Machine-learning estimates, not calculations

hafnium (0001)/osmium diboride (210) (ruthenium diboride type) was studied in surrogate r2SCAN+rVV10 (remark: this method has passed no lab check, and failed one on pairs that react), where its W_sep equals 5.01 J/m².
Within surrogate r2SCAN+rVV10, a NdMg₂ (100) (Fd3̄m)/zirconium tritelluride (001) (P2₁/m) junction is found to have a W_sep of 1.59 J/m².
a Cu₃Au (100) (Pm3̄m)/iron(II,III) oxide (100) (Fd3̄m) junction was studied in surrogate r2SCAN+rVV10, where its W_sep equals 1.72 J/m².
I4/mcm Pt3Ge(211) on Imm2 Cu2GeTe3(121) was studied in surrogate r2SCAN+rVV10, where its W_sep equals 1.7 J/m².
Fm-3m Co2FeAl(100) on R-3c Zr3O(0001) was studied in surrogate r2SCAN+rVV10, where its W_sep equals 5.27 J/m².
Within surrogate r2SCAN+rVV10, a pentaniobium trisilicide (101) (I4/mcm)/dititanium oxide (101̄0) (P3̄m1) junction is found to have a W_sep of 4.85 J/m².
Within surrogate r2SCAN+rVV10, a KLaO₂ (0001) (R3̄m)/molybdenum ditelluride (0001) (P6₃/mmc) junction is found to have a W_sep of 0.25 J/m².
Within surrogate r2SCAN+rVV10, Fm-3m Th(111) on P63/mcm Ti5Si3(0001) is found to have a W_sep of 2.75 J/m².